Mn (P4132), Si at infinite dilution; ML-r2SCAN meta-GGA; enthalpy of dissolution of the solute from its elemental form: -0.84 eV
BBa3O3Sb (P-1), T = 300 K; ML-r2SCAN meta-GGA; monoisotopic lattice thermal conductivity: 1.31 W/(m K)
Pb(001)/B-type pentoxide-structured Ta2O5(111); ML-r2SCAN+rVV10 (remark: this method failed a lab check); work of separation W_sep: 0.36 J m-2
CdHg3Se4 (Pmn21), Se_i defect; an ML model of the study of a defect (r2SCAN, against HSE06's band edges) (remark: further charges may be stable); defect formation energy E_f (E_F at midgap, most favorable chemical potentials): 0.93 eV
glassy Si0.57La0.27Al0.16O0.411N0.916; ML-r2SCAN+rVV10 (remark: a learned potential made the glass); Young's modulus: 140 GPa
junction between NaTaO3 and LaAl0.75Y0.25O3 grown on K0.5Ag0.5NbO3(001); an ML model of a dielectric-dependent hybrid with spin–orbit coupling (remark: this method failed a lab check); valence band offset ΔE_v (positive if lower in LaAl0.75Y0.25O3): -0.10 eV
BaAg2ScSe4 (I222), (031) surface; ML-r2SCAN+rVV10; surface energy: 0.52 J m-2
cubic CuI(110) with a hexagonal Re(0001) overlayer; ML-r2SCAN+rVV10 with HSE06 band edges (remark: this method failed a lab check); E_c − E_F at the interface: 1.26 eV
TaPd2S3 in bilayer form; ML-r2SCAN+rVV10 (remark: this method failed a lab check); ideal work of separation: 0.384 J m-2
bilayer TaRuS4; ML-r2SCAN+rVV10 (remark: this method failed a lab check); ideal work of separation: 0.364 J m-2
ZnAlVO4 (Pnma), (100) surface; an ML model of the study of adsorption in HSE06 (starting from r2SCAN's structures); HSE06 adsorption energy of NH3: -1.11 eV
glassy (La2O3)0.802(ZrO2)0.198; ML-r2SCAN+rVV10 (remark: a learned potential made the glass); mass density (ρ): 6.14 g/cm^3
C5H3Cl2HgI2O (C2/c); ML-r2SCAN+rVV10; formation energy: -0.18 eV per atom
Fm-3m K2PdCl6(100) on P63mc GaN(10-10); ML-r2SCAN+rVV10 with HSE06 band edges; valence band offset ΔE_v (positive if lower in GaN): -1.16 eV
Pb3Pd on amorphous SiO2; ML-r2SCAN meta-GGA (remark: a learned potential made the glass; this method failed a lab check); effective metal work function: 3.90 eV
cubic MgS(100) with a tetragonal Ti2N(111) overlayer; ML-r2SCAN+rVV10 with HSE06 band edges (remark: this method failed a lab check); E_c − E_F at the interface: 0.43 eV